Surrogate-model predictions for known or invented materials (not calculations):

With ML-DFT-r2SCAN, we obtain for the Bi3 C4 Hf5(10-1) surface (C2/m, monoclinic) a surface energy of 0.73 J m⁻².
Calculations on Sr3CaCu2O6 (Cm) with ML-DFT-r2SCAN yield a hole effective mass of 0.75 mₑ.
Calculations on V_N^{×} in N9 Ta2 Ti6 W1 (R3m, rhombohedral) (N-rich) with ML-DFT-r2SCAN yield a formation enthalpy of 0.36 eV.
With ML-r2SCAN with HSE06's shift, we obtain for melt-quenched amorphous Al0.53Hf0.47O1.198N0.358 (remark: a learned potential made the glass; this method failed a lab check) a predicted Tauc-plot optical bandgap of 4.25 eV.
Calculations on Sc2SiN8 (C2/m) with ML-r2SCAN+rVV10 yield a ΔHf of -0.74 eV atom⁻¹.
With ML-r2SCAN+rVV10, we obtain for melt-quenched amorphous 49.5MgO–34.4SiO2–7.5K2O–8.6ZnO (mol%) (remark: a learned potential made the glass) a Young's modulus (Y) of 78 GPa.
With ML-DFT-HSE06, we obtain for Ta7Nb13AlV7Cr5Ru7 (Cmmm) a predicted bandgap of 0.00 eV.
With ML-r2SCAN with HSE06 band edges, we obtain for a film of TaRh3 on AlAs (110) (remark: this method failed a lab check) a Schottky barrier Φn of 0.85 eV.